Machine-learning estimates, not calculations

P63/mcm Ti5Si3(10-10) on F-43m TbNiSb(110) / ML-estimated r2SCAN+rVV10 (remark: this method failed a lab check: work of separation) / W$_{sep}$: 2.9 J/m²
NbO(110)/Zr$_{5}$Te$_{6}$(10$\bar{1}$1) interface / ML-estimated r2SCAN+rVV10 / W$_{sep}$: 1.7 J/m²
Zr$_{5}$Te$_{4}$(110)/WN(10$\bar{1}$0) interface / ML-estimated r2SCAN+rVV10 / W$_{sep}$: 1.4 J/m²
P63/mmc Re(10-10) on I41/a BaMoO4(101) / ML-estimated r2SCAN+rVV10 (remark: this method failed a lab check: work of separation) / W$_{sep}$: 0.8 J/m²